{"formula": "ZnNiW2O8", "sg": "P2/c", "xc": "ML-r2SCAN+U+rVV10", "ΔH_f [eV per atom]": -2.0}
{"formula": "a-(Al2O3)0.234(In2O3)0.226(SnO2)0.321(SiO2)0.219", "xc": "ML-r2SCAN+rVV10", "remark": "a learned potential made the glass", "tensile modulus [GPa]": 116}
{"formula": "LaTe on AlSb(110)", "xc": "ML-r2SCAN", "γ_int [J m⁻²]": 0.1}
{"formula": "(NO)(SO3Cl)", "sg": "P21/c", "xc": "ML-r2SCAN+rVV10", "m_h [m_e]": 9}
{"formula": "Ti5Ga4Cr", "sg": "F-43m", "xc": "ML-r2SCAN", "shear modulus [GPa]": 54}
{"formula": "PdSn4 on α-Ga2O3(0001)", "xc": "ML-r2SCAN with HSE06 band edges", "remark": "this method failed a lab check", "n-type SBH [eV]": 1.4}
{"formula": "Co70Ta12P18 metallic glass (at.%)", "xc": "ML-r2SCAN", "remark": "a learned potential made the glass; the modulus is about 15% above a fully relaxed glass's", "tensile modulus [GPa]": 176}
{"formula": "amorphous Al70Nb30 oxide", "xc": "ML-r2SCAN+rVV10", "remark": "a learned potential made the glass", "tensile modulus [GPa]": 131}
{"formula": "NbNi3–GaN(0001) interface", "xc": "ML-r2SCAN", "γ_int [J m⁻²]": 1.9}
{"formula": "CoAs on Si(111), with segregated Al", "xc": "ML-r2SCAN", "γ_int [J m⁻²]": 0.5}
{"formula": "HgInGaSe4", "sg": "I-4", "xc": "ML-r2SCAN", "ΔH_f [eV per atom]": -0.6}
{"formula": "NaY(SeO3)2 (110)", "sg": "Pna21", "xc": "ML-r2SCAN", "ionization potential (IP) [eV]": 6.2}
{"formula": "a-(MgO)0.777(WO3)0.187(Al2O3)0.036", "xc": "ML-r2SCAN+rVV10", "remark": "a learned potential made the glass", "mass density (ρ) [g cm⁻³]": 4.4}
{"formula": "Ti3Ni2Pt2", "sg": "C2/m", "xc": "ML-r2SCAN", "ΔH_f [eV per atom]": -0.7}
{"formula": "CoRuF6", "sg": "R-3", "xc": "ML-HSE06", "ε_inf": 2.8}
{"formula": "tetragonal Ag2ZnSnS4(001)/cubic CaF2(110) junction", "xc": "ML-r2SCAN+rVV10", "remark": "this method failed a lab check", "work of separation (WoS) [J m⁻²]": 0.5}